Machine-learning estimates, not calculations

Pt (001) coating on BeO (10−10) (wurtzite type) by ML-predicted r2SCAN+rVV10 (remark: this method failed a lab check: a work of adhesion's change between two substrates) => work of separation 0.86 J/m²
V$_6$C$_5$ (0001) [P3$_1$12]/MgS (100) [Fm-3m] interface by ML-predicted r2SCAN+rVV10 (remark: this method failed a lab check: work of separation) => work of separation 0.89 J/m²
Pm-3m VIr3(110) on Cmc21 Ca3Ti2O7(100) by ML-predicted r2SCAN+rVV10 (remark: this method failed a lab check: work of separation) => work of separation 1.69 J/m²
P42/mnm MgH2(110) on Pnnm RuSb2(010) by ML-predicted r2SCAN+rVV10 => work of separation 0.66 J/m²
Ca (111) coating on V-terminated VB$_2$ (0001) (aluminium diboride type) by ML-predicted r2SCAN+rVV10 (remark: this method has passed no lab check, and failed one on pairs that react) => work of separation 2.13 J/m²
Pt$_2$B (10-10) [P6$_3$/mmc]/Ti$_2$C (111) [Fd-3m] interface by ML-predicted r2SCAN+rVV10 => work of separation 5.62 J/m²
Pnma SrHfO3(001) on P4/nmm BiOF(001) by ML-predicted r2SCAN+rVV10 => work of separation 1.18 J/m²
ErMg (110) [Pm-3m]/BiOBr (001) [P4/nmm] interface by ML-predicted r2SCAN+rVV10 (remark: this method failed a lab check: work of separation) => work of separation 1.2 J/m²
Ba (110) coating on B-terminated NbB$_2$ (0001) (aluminium diboride type) by ML-predicted r2SCAN+rVV10 (remark: this method has passed no lab check, and failed one on pairs that react) => work of separation 2.76 J/m²
Ta (110) coating on SiO$_2$ (101) (α-cristobalite structure) by ML-predicted r2SCAN+rVV10 (remark: this method failed a lab check: a work of adhesion's change between two substrates) => work of separation 0.88 J/m²
AlInN$_2$ (100) [Pmc2$_1$] [wurtzite (11-20)]/HfO$_2$ (001) [P4$_2$/nmc] interface by ML-predicted r2SCAN+rVV10 => work of separation 2.11 J/m²
Cr$_2$AlC (0001) [P6$_3$/mmc]/Na$_2$HgO$_2$ (001) [I4/mmm] interface by ML-predicted r2SCAN+rVV10 (remark: this method failed a lab check: work of separation) => work of separation 0.64 J/m²
ZrN (100) [Fm-3m]/LuNbO$_4$ (010) [C2/c] interface by ML-predicted r2SCAN+rVV10 (remark: this method failed a lab check: work of separation) => work of separation 1.19 J/m²
P63/mmc Ti(10-11) on I-42d CuBS2(110) by ML-predicted r2SCAN+rVV10 (remark: this method failed a lab check: work of separation) => work of separation 3.2 J/m²
LaRh$_2$ (111) [Fd-3m]/HfMo$_2$ (111) [Fd-3m] interface by ML-predicted r2SCAN+rVV10 => work of separation 4.86 J/m²
Sr (001) coating on VC (001) (rock salt type) by ML-predicted r2SCAN+rVV10 (remark: this method has passed no lab check, and failed one on pairs that react) => work of separation 1.5 J/m²
Pm-3m PrHg(110) on P43212 Cu2S(100) by ML-predicted r2SCAN+rVV10 (remark: this method failed a lab check: work of separation) => work of separation 1.8 J/m²
Al$_3$Sc (111) coating on Al-terminated Ti$_2$AlN (0001) (211 MAX type) by ML-predicted r2SCAN+rVV10 (remark: this method has passed no lab check, and failed one on pairs that react) => work of separation 2.4 J/m²
Pnma CoB(001) on P63/mmc Mg(10-10) by ML-predicted r2SCAN+rVV10 => work of separation 3.62 J/m²
Fm-3m Co(111) on Pm-3m BaNbO3(100) by ML-predicted r2SCAN+rVV10 => work of separation 2.43 J/m²
Ta$_2$C (01-11) [P-3m1]/CuPN$_2$ (110) [I-42d] interface by ML-predicted r2SCAN+rVV10 (remark: this method failed a lab check: work of separation) => work of separation 3.31 J/m²
ZrW$_2$ (110) [Fd-3m]/NbGa$_3$ (112) [I4/mmm] interface by ML-predicted r2SCAN+rVV10 => work of separation 4.14 J/m²
ThIr$_5$ (0001) [P6/mmm]/NbSi$_2$ (10-10) [P6$_2$22] interface by ML-predicted r2SCAN+rVV10 => work of separation 5.51 J/m²
Fd-3m NdPt2(110) on Pna21 MgGeN2(010) by ML-predicted r2SCAN+rVV10 (remark: this method failed a lab check: work of separation) => work of separation 2.21 J/m²
Nb$_3$Pt (100) [Pm-3n]/Hf (0001) [P6$_3$/mmc] interface by ML-predicted r2SCAN+rVV10 => work of separation 4.49 J/m²
I41md TaP(001) on Pm-3m ZrIr3(111) by ML-predicted r2SCAN+rVV10 => work of separation 5.48 J/m²
Fm-3m Xe(111) on C2/c Nb2O5(100) by ML-predicted r2SCAN+rVV10 => work of separation 0.16 J/m²
AlTi$_4$N$_3$ (0001) [P6$_3$/mmc]/TmTl (100) [Pm-3m] interface by ML-predicted r2SCAN+rVV10 => work of separation 3.32 J/m²
Ru (10-10) [P6$_3$/mmc]/TaB$_2$ (0001) [P6/mmm] interface by ML-predicted r2SCAN+rVV10 => work of separation 6.24 J/m²
Pm-3m BaNbO3(110) on R-3c AlF3(10-14) by ML-predicted r2SCAN+rVV10 (remark: this method failed a lab check: work of separation) => work of separation 1.52 J/m²
Ta$_5$Ge$_3$ (110) [I4/mcm]/InSe (0001) [R3m] interface by ML-predicted r2SCAN+rVV10 (remark: this method failed a lab check: work of separation) => work of separation 1.78 J/m²
P42/mnm MoO2(100) on Fddd TiGe2(111) by ML-predicted r2SCAN+rVV10 => work of separation 1.26 J/m²